ML-r²SCAN with HSE06 band edges gives a promethium-on-calcium substitution (Pm_{Ca}) in calcium pyroantimonate (space group Imma, No. 74) (in the growth that favours it most) (remark: further charges may be stable) a midgap formation energy of -1.11 eV.
ML-r²SCAN with HSE06 band edges gives Sc vacancy in SnSc2Po4 (space group Pnma) (in the growth that favours it most) (remark: further charges may be stable) a midgap formation energy of 0.09 eV.
ML-r²SCAN with HSE06 band edges predicts that an iron-on-yttrium substitution (Fe_{Y}) in YCuSe2 (space group C2/m, No. 12) (in the growth that favours it most) (remark: further charges may be stable) has a midgap formation energy of 0.65 eV.
an ML model of the study of a defect (r²SCAN, against HSE06's band edges) gives a beryllium-on-aluminum substitution (Be_{Al}) in Al5As2PSe3 (space group Pmm2, No. 25) (remark: further charges may be stable) a defect formation energy E_f (EF at midgap, most favorable chemical potentials) of 0.49 eV.
ML-r²SCAN with HSE06 band edges gives a nitrogen-on-selenium substitution (N_{Se}) in Ga5P3Se3 (space group Pmm2, No. 25) (in the growth that favours it most) (remark: further charges may be stable) a midgap formation energy of 1.66 eV.
ML-r²SCAN with HSE06 band edges gives Nb on Hf's site in MgHf2O5 (space group Cmcm) (in the growth that favours it most) (remark: further charges may be stable) a midgap formation energy of 0.34 eV.
an ML model of the study of a defect (r²SCAN, against HSE06's band edges) predicts that a hydrogen interstitial (H_{i}) in calcium pyrotantalate (space group C2/m, No. 12) (remark: further charges may be stable) has a defect formation energy E_f (EF at midgap, most favorable chemical potentials) of 0.89 eV.
an ML model of the study of a defect (r²SCAN+rVV10, against HSE06's band edges) gives a hydrogen interstitial (H_{i}) in LaLiOTe (space group P4/nmm, No. 129) (remark: further charges may be stable) a defect formation energy E_f (EF at midgap, most favorable chemical potentials) of 1.73 eV.